{"compound": "ZnTlON", "space_group": "Pmc2_1, orthorhombic", "method": "ML-r2SCAN meta-GGA", "elastic constant C11 [GPa]": 160}
{"compound": "La3Rh2Pt7", "space_group": "R-3m, rhombohedral", "method": "ML-r2SCAN meta-GGA", "elastic constant C11 [GPa]": 261}
{"compound": "CaYRh2Mo", "space_group": "I-4, tetragonal", "method": "ML-r2SCAN meta-GGA", "elastic constant C11 [GPa]": 150}
{"compound": "V2Mn2Ga3", "space_group": "R-3m, rhombohedral", "method": "ML-r2SCAN meta-GGA", "elastic constant C11 [GPa]": 212}